ML-r2SCAN+rVV10 with HSE06 band edges predicts that GaSe(0001) (P6$_3$/mmc) grown on orthorhombic BaCu$_2$Se$_2$(001) has a conduction band lineup (film measured from the substrate) of -0.61 eV.

ML-r2SCAN+rVV10 with HSE06 band edges gives orthorhombic BaAu$_2$P$_4$(001) grown on TiO$_2$(100) (P4$_2$/mnm) a conduction band lineup (film measured from the substrate) of 0.13 eV.

ML-r2SCAN+rVV10 with HSE06 band edges gives orthorhombic BiTaO$_4$(010) grown on tetragonal RuIn$_3$(101) a conduction band lineup (film measured from the substrate) of 0.97 eV.

ML-r2SCAN+rVV10 with HSE06 band edges gives R-3m KPrO2(10-14) on Fm-3m NaCl(100) (remark: 4f levels left out) a conduction band lineup (film measured from the substrate) of 0.15 eV.

ML-r2SCAN+rVV10 with HSE06 band edges predicts that cubic PbSe(110) grown on cubic Bi$_2$Sn$_2$O$_7$(110) has a conduction band lineup (film measured from the substrate) of -0.78 eV.

ML-r2SCAN+rVV10 with HSE06 band edges predicts that HfO$_2$(100) (Pca2$_1$) grown on orthorhombic InI(001) has a conduction band lineup (film measured from the substrate) of 1.19 eV.

ML-r2SCAN+rVV10 with HSE06 band edges predicts that P-3m1 BaMg2Bi2(0001) on Fm-3m BaSe(100), fit 2 has a conduction band lineup (film measured from the substrate) of 0.08 eV.

ML-r2SCAN+rVV10 with HSE06 band edges predicts that cubic LiBr(110) grown on cubic Si(100), coincidence cell 2 has a conduction band lineup (film measured from the substrate) of 1.90 eV.

ML-r2SCAN+rVV10 with HSE06 band edges predicts that SiC(110) (F-43m) grown on hexagonal MoSe$_2$(0001) has a conduction band lineup (film measured from the substrate) of -0.14 eV.

ML-r2SCAN+rVV10 with HSE06 band edges gives cubic KCl(100) grown on orthorhombic BaSi$_2$O$_5$(100), coincidence cell 2 a conduction band lineup (film measured from the substrate) of -0.26 eV.

ML-r2SCAN+rVV10 with HSE06 band edges gives Pnma SrHfO3(010) on Pnma Ca2Ge(001) a conduction band lineup (film measured from the substrate) of 0.38 eV.

ML-r2SCAN+rVV10 with HSE06 band edges gives cubic VFeSb(110) grown on tetragonal GeO$_2$(100) a conduction band lineup (film measured from the substrate) of 0.63 eV.